Crystal & Symmetry & Functional & Shear modulus [GPa] \\
\hline
Sc5Zn5Pt9 & R-3 & ML-DFT (r2SCAN) & 46 \\
Li₂AuSiO₄ & C2/c, #15 & ML-DFT (r2SCAN) & 39 \\
BaV₈O₁₆ & P1̄, #2 & ML-DFT (r2SCAN) & 69 \\
Hg₃BeS₄ & P1, #1 & ML-r2SCAN+rVV10 & 22 \\
Hf₄InGaCo₆Ir₆ & Fm3̄m, #225 & ML-DFT (r2SCAN) & 90 \\
Ba₃La₃Mg₄Zn₂Ga₂Ag₈ & P4/mmm, #123 & ML-DFT (PBEsol) & 16 \\
Ca₆Si₂NH & P2₁/c, #14 & ML-r2SCAN+rVV10 & 37 \\
Y2Pd12Ge7 & Pnma & ML-r2SCAN+rVV10 & 44 \\
Mn₃Al₈Cu₅Pd & Pmmm, #47 & ML-DFT (r2SCAN) & 66 \\
ordered SrTe₀.₂Se₀.₈ & I4/m, #87 & ML-r2SCAN+rVV10 & 29 \\
Ba₈Pd₂As & P1̄, #2 & ML-r2SCAN+rVV10 & 5 \\
Cu₂ZrZn₃ & Pmc2₁, #26 & ML-DFT (r2SCAN) & 49 \\